Within ML-HSE06, AgTa2F11 (I4/mcm) is found to have a refractive index (RI) of 1.48.
orthorhombic yttrium pentaborate (Pmm2) was studied in ML-r2SCAN and HSE06, where its refractive index (RI) equals 1.7.
Ba3CaPdO6 (R-3c) was studied in ML-r2SCAN, where its refractive index (RI) equals 2.2.
Within ML-r2SCAN, Zn2Cd3Hg3Te4Se4 (C2221) is found to have a refractive index (RI) of 3.0.
Within ML-r2SCAN+U and HSE06, Ba2Mn(BO3)2 (P-1) is found to have a refractive index (RI) of 1.8.
Within ML-r2SCAN, monoclinic Ca3P3N7 (P2/c) is found to have a refractive index (RI) of 2.1.
Within ML-HSE06, monoclinic Ti3GeO8 (P2) is found to have a refractive index (RI) of 2.3.
Within ML-HSE06, rhombohedral SrBiMnFeO6 (R3) is found to have a refractive index (RI) of 2.6.